Machine-learning estimates, not calculations

At the estimated DFT-HSE06 level, Cu at the Al position neighboring Mg at the Al position in alpha-alumina shows a binding energy (positive if they attract) (Cu_Al(0) + Mg_Al(-1) → Cu_Al–Mg_Al(-1)) of 0.25 eV.

According to ML-predicted DFT-HSE06, Al at the Ge position neighboring a Si-site vacancy in zinc-blende SiGe (alloy in an ordered configuration) has a binding energy (positive if they attract) (Al_Ge(-1) + v_Si(+1) → Al_Ge–v_Si(0)) of 1 eV.

According to estimated DFT-HSE06, O on N's site next to Se on N's site in wurtzite AlN (P63mc) has a binding energy (positive if they attract) (O_N(-1) + Se_N(+1) → O_N–Se_N(0)) of 1.28 eV.

At the ML-estimated DFT-HSE06 level, Be at the Hf position neighboring Lu at the Hf position in m-hafnium oxide shows a binding energy (positive if they attract) (Be_Hf(+1) + Lu_Hf(0) → Be_Hf–Lu_Hf(+1)) of 1.22 eV.

At the surrogate DFT-HSE06 level, interstitial Cr next to interstitial H in monoclinic ZrO2 (P21/c) shows a binding energy (positive if they attract) (Cr_i(+2) + H_i(+1) → Cr_i–H_i(+3)) of -0.14 eV.

At the ML-predicted DFT-HSE06 level, K at the Ti position neighboring an O-site vacancy in tetragonal strontium titanate shows a binding energy (positive if they attract) (K_Ti(-1) + v_O(+2) → K_Ti–v_O(+1)) of 0.79 eV.

At the estimated DFT-HSE06 level, As at the O position neighboring Si at the Ti position in rutile (titanium dioxide) shows a binding energy (positive if they attract) (As_O(+3) + Si_Ti(0) → As_O–Si_Ti(+3)) of 1.02 eV.

At the ML-DFT-HSE06 level, interstitial Mn neighboring interstitial O in diamond-cubic germanium shows a binding energy (positive if they attract) (Mn_i(+1) + O_i(0) → Mn_i–O_i(+1)) of 0.68 eV.

According to ML-predicted DFT-HSE06, In at the Mg position neighboring interstitial H in periclase (magnesium oxide) has a binding energy (positive if they attract) (between neutral defects) of 2.77 eV.

At the estimated DFT-HSE06 level, Br at the S position neighboring Re at the W position in 2H-tungsten disulfide shows a binding energy (positive if they attract) (Br_S(+1) + Re_W(-1) → Br_S–Re_W(0)) of 0.59 eV.

According to surrogate DFT-HSE06, Ca on Si's site next to Te on O's site in alpha-quartz SiO2 (P3221) has a binding energy (positive if they attract) (Ca_Si(0) + Te_O(0) → Ca_Si–Te_O(0)) of 4.7 eV.

At the estimated DFT-HSE06 level, Be on B's site next to K on B's site in cubic BAs (F-43m) shows a binding energy (positive if they attract) (Fermi level at mid-gap) of 0.37 eV.

At the ML-predicted DFT-HSE06 level, Pd on a lattice site neighboring interstitial Ni in diamond cubic silicon shows a binding energy (positive if they attract) (Pd_Si(+1) + Ni_i(0) → Pd_Si–Ni_i(+1)) of 0.41 eV.

At the ML-DFT-HSE06 level, Ca at the Hf position neighboring interstitial C in HfZrO4 (HZO) (Pc) (alloy in an ordered configuration) shows a binding energy (positive if they attract) (Fermi level at the host's own trapped hole's level) of 0.54 eV.

At the surrogate DFT-HSE06 level, interstitial Li neighboring interstitial Ni in cubic diamond (carbon) shows a binding energy (positive if they attract) (between neutral defects) of 2.31 eV.

At the estimated DFT-HSE06 level, Ga at the P position neighboring interstitial Be in zinc-blende indium phosphide (F-43m) shows a binding energy (positive if they attract) (Ga_P(0) + Be_i(+2) → Ga_P–Be_i(+2)) of 0.68 eV.

According to surrogate DFT-HSE06, Ag on In's site next to Ag on Zn's site in InGaZnO4 (P2/m) (an ordered alloy) has a binding energy (positive if they attract) (Fermi level at the valence band's top) of 0.02 eV.

At the ML-predicted DFT-HSE06 level, a N self-interstitial neighboring interstitial Na in wurtzite gallium nitride (P6_3mc) shows a binding energy (positive if they attract) (Fermi level at the valence band's top) of -0.73 eV.

According to ML-estimated DFT-HSE06, O on N's site next to interstitial Co in h-BN (P63/mmc) has a binding energy (positive if they attract) (between neutral defects) of 1.86 eV.

At the surrogate DFT-HSE06 level, Na at the Ga position neighboring interstitial Mn in ZB gallium arsenide shows a binding energy (positive if they attract) (Na_Ga(-2) + Mn_i(+2) → Na_Ga–Mn_i(0)) of 1.65 eV.

According to ML-estimated DFT-HSE06, Be at the In position neighboring Ge at the In position in bixbyite indium oxide (Ia-3) has a binding energy (positive if they attract) (between neutral defects) of 1.9 eV.

At the surrogate DFT-HSE06 level, Ag at the Hf position neighboring N at the O position in hafnon (hafnium silicate) shows a binding energy (positive if they attract) (Ag_Hf(-1) + N_O(+1) → Ag_Hf–N_O(0)) of 2.79 eV.

According to surrogate DFT-HSE06, Li at the Mo position neighboring interstitial Cu in 2H-molybdenum disulfide (P6_3/mmc) has a binding energy (positive if they attract) (between neutral defects) of 2.18 eV.

According to ML-estimated DFT-HSE06, Re at the Si position neighboring Sn at the Si position in 3C-silicon carbide (F-43m) has a binding energy (positive if they attract) (between neutral defects) of 0 eV.

At the estimated DFT-HSE06 level, Si at the Ga position neighboring Te at the O position in beta-gallium oxide shows a binding energy (positive if they attract) (Si_Ga(+1) + Te_O(+2) → Si_Ga–Te_O(+3)) of -0.94 eV.

According to ML-DFT-HSE06, Fe at the Ga position neighboring Zn at the Ga position in zinc-blende gallium phosphide has a binding energy (positive if they attract) (Fe_Ga(0) + Zn_Ga(-1) + h⁺ → Fe_Ga–Zn_Ga(0)) of 0.26 eV.

At the surrogate DFT-HSE06 level, interstitial Co neighboring interstitial Na in 2H-tungsten diselenide shows a binding energy (positive if they attract) (Co_i(+1) + Na_i(+1) → Co_i–Na_i(+2)) of -0.35 eV.

At the ML-DFT-HSE06 level, C at the O position neighboring Na at the Cu position in cuprite cuprous oxide shows a binding energy (positive if they attract) (Fermi level at mid-gap) of -0.2 eV.

According to estimated DFT-HSE06, K at the Si position neighboring interstitial O in beta-silicon nitride has a binding energy (positive if they attract) (Fermi level at the valence band's top) of 2 eV.

At the surrogate DFT-HSE06 level, C at the O position neighboring Hf at the La position in hexagonal lanthanum oxide (P-3m1) shows a binding energy (positive if they attract) (C_O(-2) + Hf_La(-1) → C_O–Hf_La(-3)) of 0.38 eV.